Estimates, from a fitted model

For each compound: ML-estimated shear wave velocity [km/sec]; ML-estimated melting point [K]; ML-estimated Debye temperature [K]; ML-estimated formation enthalpy [eV/atom]
NaP₇ 2.7 760 303 -0.16
Ba₃As₂Cl₁₂ 1.7 720 184 -1.92
SrSbPt 1.9 1600 210 -1.00
Mn₅Si₀.₁₅P₀.₈₅Al₂ 3.7 1400 475 -0.37
Ti2AlC0.9N0.1 5.4 2300 714 -0.78
V₂CS 4.5 2200 601 -0.78
Fe₅B₀.₆P₂.₄ 3.5 1500 494 -0.44
Sr(HO)₂ 2.5 1000 337 -2.01
SrFe₂Si₂ 3.4 1500 384 -0.37
F₂ 1.4 78 157 -0.22
Zr0.92Sc0.08Mo2 2.7 2400 353 -0.06
LuSb0.3Ge1.7 2.4 1500 280 -0.67
SrTmSb [F-43m] 2.2 1900 215 -0.94
LuSbO₄ 2.9 2000 407 -2.67
La₇Co₆ 1.4 970 163 -0.12
Nd₄As₅S₂ 2.5 1800 279 -1.55